ML estimates for real and hypothetical materials:

[an ML model of the study of a defect (r²SCAN, against HSE06's band edges)] β-AlNaO₂, nitrogen replacing oxygen (remark: further charges may be stable): formation energy of the defect with the Fermi level at mid-gap, under growth conditions that favour it = 2.13 eV
[an ML model of the study of a defect (r²SCAN, against HSE06's band edges)] Cu₂SiO₄ in I4̄2d, hydrogen in an interstitial position (remark: further charges may be stable): formation energy of the defect with the Fermi level at mid-gap, under growth conditions that favour it = 0.90 eV
[ML-r²SCAN with HSE06 band edges] Pb₂SiO₄ in P2₁/c, oxygen monovacancy, under the most favorable growth conditions for the defect (remark: further charges may be stable): formation energy (EF = Eg/2) = 1.28 eV
[ML-r²SCAN with HSE06 band edges] Sn₃Sr₄O₁₀ in I4/mmm, hydrogen in an interstitial position, under the most favorable growth conditions for the defect (remark: further charges may be stable): formation energy (EF = Eg/2) = 0.07 eV
[an ML model of the study of a defect (r²SCAN, against HSE06's band edges)] ZrO2 in Pca21, Ta on Zr's site (remark: further charges may be stable): formation energy of the defect with the Fermi level at mid-gap, under growth conditions that favour it = -0.96 eV
[an ML model of the study of a defect (r²SCAN, against HSE06's band edges)] ZrThO₄ in P2/c, sulfur replacing oxygen (remark: further charges may be stable): formation energy of the defect with the Fermi level at mid-gap, under growth conditions that favour it = 1.99 eV
[an ML model of the study of a defect (r²SCAN, against HSE06's band edges)] sinoite (Si₂ON₂), hydrogen in an interstitial position (remark: further charges may be stable): formation energy of the defect with the Fermi level at mid-gap, under growth conditions that favour it = 2.11 eV
[ML-r²SCAN with HSE06 band edges] V₂ZnCuO₇ in C2, copper monovacancy, under the most favorable growth conditions for the defect (remark: further charges may be stable): formation energy (EF = Eg/2) = 1.87 eV
[ML-r²SCAN+rVV10 with HSE06 band edges] NbK₃Se₄ in Pnma, arsenic replacing selenium, under the most favorable growth conditions for the defect (remark: further charges may be stable): formation energy (EF = Eg/2) = 1.12 eV
[ML-r²SCAN+rVV10 with HSE06 band edges] Cd₃MgS₄ in P4̄3m, indium replacing cadmium, under the most favorable growth conditions for the defect (remark: further charges may be stable): formation energy (EF = Eg/2) = -0.51 eV
[an ML model of the study of a defect (r²SCAN, against HSE06's band edges)] ZnP₂ in P2₁/c, copper replacing zinc (remark: further charges may be stable): formation energy of the defect with the Fermi level at mid-gap, under growth conditions that favour it = 0.25 eV
[an ML model of the study of a defect (r²SCAN, against HSE06's band edges)] SnCa₂O₄ in I4/mmm, hydrogen in an interstitial position (remark: further charges may be stable): formation energy of the defect with the Fermi level at mid-gap, under growth conditions that favour it = 0.47 eV
[ML-r²SCAN with HSE06 band edges] InCsO₂ in R3̄m, tin replacing indium, under the most favorable growth conditions for the defect (remark: further charges may be stable): formation energy (EF = Eg/2) = -0.84 eV
[ML-r²SCAN+rVV10 with HSE06 band edges] KAg3S2 in Fd-3m, K vacancy, in the growth that favours it most (remark: further charges may be stable): formation energy (EF = Eg/2) = 0.43 eV
[ML-r²SCAN+rVV10 with HSE06 band edges] Ag2BeSnSe4 in I-4, Cl on Se's site, in the growth that favours it most (remark: further charges may be stable): formation energy (EF = Eg/2) = 1.10 eV
[ML-r²SCAN+rVV10 with HSE06 band edges] KCuS in Pnma, interstitial K, in the growth that favours it most (remark: further charges may be stable): formation energy (EF = Eg/2) = 1.02 eV